Q: What does ML-r2SCAN with HSE06 band edges give for AlN(0001) contacted by Ni$_3$B (remark: this method failed a lab check)?
A: The electron barrier is 2.88 eV.

Q: What does ML-r2SCAN+rVV10 with HSE06 band edges give for Mg$_{\mathrm{Nd}}$ in KNdS$_2$ (potassium neodymium sulfide) (R$\bar{3}$m) (remark: further charges may be stable; 4f levels left out)?
A: The transition level above valence band (+1/0) is 0.68 eV.

Task: estimate the ML-r2SCAN with HSE06 band edges result for SiGe(001) contacted by TaGe$_2$ (remark: this method failed a lab check).
Answer: electron barrier 0.69 eV

Q: What does ML-r2SCAN give for non-crystalline 94.2B$_2$O$_3$–5.8TeO$_2$ (mol%) (remark: a learned potential made the glass)?
A: The static dielectric constant is 3.75.

Task: estimate the ML-r2SCAN+rVV10 result for Tl$_3$GeSn$_3$ (P$\bar{1}$).
Answer: shear modulus 10.3 GPa

Task: estimate the ML-r2SCAN result for the TaPt$_2$O$_2$S (11$\bar{2}$0) surface (P$\bar{6}$m2).
Answer: work function 5.07 eV

Task: estimate the ML-r2SCAN+U result for the MnLiGe$_2$O$_6$ (110) surface (C2/c) (from the bulk band edges).
Answer: ionization energy 6.62 eV

Q: What does ML-r2SCAN+rVV10 give for In2(TeO4)3·5H2O (P-1)?
A: The mean electron mass is 0.63 m_e.

Task: estimate the ML-HSE06 with spin–orbit coupling result for the InGaAs (In content 75%)–Al$_{0.4375}$Ga$_{0.5625}$As$_{0.75}$Sb$_{0.25}$ heterointerface, strained to AlAs$_{0.1875}$P$_{0.8125}$ (001) (remark: this method failed a lab check).
Answer: electron barrier from the first layer into the second 0.61 eV

Q: What does ML-r2SCAN give for Zr$_3$In on ZrO$_2$, with 4.5 O/nm² at the interface (remark: a learned potential made the glass; this method failed a lab check)?
A: The effective work function is 3.60 eV.

Q: What does ML-r2SCAN give for KUPuO$_6$ (potassium uranium plutonium oxide) (Imma)?
A: The hole mass is 6.4 m_e.

Task: estimate the ML-r2SCAN result for Cs3TmTe3O12 (Pnma).
Answer: hole mass 6.3 m_e

Q: What does ML-HSEsol give for Sr2Mg3S5 (I-42d)?
A: The predicted band gap is 3.67 eV.

Task: estimate the ML-r2SCAN result for the BAgF$_4$ (11$\bar{1}$) surface (C2/m).
Answer: ionization energy 7.46 eV

Q: What does ML-RPBE give for a (001)-oriented surface of MgRhIn$_4$ intermetallic (I4/m)?
A: The work function is 3.71 eV.

Task: estimate the ML-r2SCAN result for a (101)-oriented surface of ZrCoPt intermetallic (Imma).
Answer: surface energy 2.12 J/m2